A fitted model's guesses for possibly hypothetical materials (not calculations)

When Ca$_2$NbN$_2$ (P$\bar{3}$m1) is calculated with ML-r2SCAN, the ρ(300 K) is 20.4 μΩ·cm. When ferroelectric KDA (110) is calculated with ML-r2SCAN+rVV10, the specific surface energy is 0.38 J/m2. When Rb$_2$Na$_3$P$_3$O$_{10}$ (C2/c) is calculated with ML-r2SCAN, the effective hole mass is 15.9 m_0. We ran ML-r2SCAN on Au14ZnAl (Amm2) and found that its estimated bandgap energy is 0.00 eV. We ran ML-GW (G0W0 from r2SCAN) on Ni3H4 (P3) and found that its estimated bandgap energy is 0.47 eV. We ran ML-r2SCAN+rVV10 on non-crystalline Ga$_{0.52}$Al$_{0.23}$Zr$_{0.17}$Y$_{0.08}$O$_{1.585}$ (remark: a learned potential made the glass) and found that its mass per unit volume is 4.82 g/cm³. We ran ML-HSE06 on a learned potential's paths on V$_{\mathrm{Ti}}$ migration in HgTi$_3$S$_6$ (R$\bar{3}$) (ion charge: 1, path: the easiest) and found that its diffusion barrier is 1.25 eV. When Ba$_3$Sr$_2$GeO$_8$ (P2$_1$/c) is calculated with ML-HSE06, on the structure from r2SCAN+U, the ε$_∞$ is 3.42.